Estimated by a model fitted to DFT

monoclinic ZrO2, Cl interstitial adjacent to Mg substituting for Zr; ML-predicted HSE06 (remark: shallow levels aren't counted); E(-2/-3) − E_VBM: 4.08 eV
HfO2 (Pca21), Fe-on-Hf substitution and the Nb_Hf substitutional defect on neighbouring sites; ML-predicted HSE06 (remark: shallow levels aren't counted); ε(-4/-5) − E_V: 5.96 eV
beta-Ga2O3, Cd_Ga-Zn_Ga complex; ML-predicted HSE06 (remark: shallow levels aren't counted); transition level above valence band (+2/+1): 0.31 eV